Estimates from a network trained on simulations for known or invented materials.

We ran ML-r²SCAN on a neutral N vacancy in Hf3N4 (Fd-3m) and found that its change in total cell magnetization due to one vacancy is 0.00 μ_B.
We ran ML-r²SCAN on a neutral Ga vacancy in GeCuGaB2 (Pmmn) and found that its change in total cell magnetization due to one vacancy is 0.00 μ_B.
When a neutral Cu vacancy in CuIn3P2S2 (Cmm2) is calculated with ML-r²SCAN, the change in total cell magnetization due to one vacancy is 0.00 μ_B.
When a neutral In vacancy in Ca3Zn2In4 (C2/m) is calculated with ML-r²SCAN, the change in total cell magnetization due to one vacancy is 0.00 μ_B.
We ran ML-r2SCAN+U on a neutral O vacancy (V_{O}) in inverse spinel NiGa2O4 (No. 91) and found that its change in total cell magnetization due to one vacancy is 0.00 μ_B.
When a neutral Se vacancy (V_{Se}) in In2SiSe (No. 122) is calculated with ML-r2SCAN+rVV10, the change in total cell magnetization due to one vacancy is 0.00 μ_B.
We ran ML-r²SCAN on a neutral Se vacancy (V_{Se}) in Cu2Pa3Se7 (No. 173) and found that its change in total cell magnetization due to one vacancy is 0.99 μ_B.
When a neutral O vacancy (V_{O}) in Gd4HfGe2O12 (No. 2) is calculated with ML-r²SCAN, the change in total cell magnetization due to one vacancy is 0.00 μ_B.
We ran ML-r²SCAN on a neutral O vacancy (V_{O}) in calcite-type CrBO3 and found that its change in total cell magnetization due to one vacancy is 0.00 μ_B.
We ran ML-r²SCAN on a neutral O vacancy (V_{O}) in Sr13Nd3Ga8Ta8O48 (No. 216) (remark: 4f moments left out) and found that its change in total cell magnetization due to one vacancy is 0.01 μ_B.
We ran ML-r²SCAN on a neutral Mn vacancy (V_{Mn}) in Hf10MnSb5 (No. 97) and found that its change in total cell magnetization due to one vacancy is 2.78 μ_B.
When a neutral Ni vacancy in BaNi(SeO3)2 (C2/c) is calculated with ML-r2SCAN+U, the change in total cell magnetization due to one vacancy is 1.73 μ_B.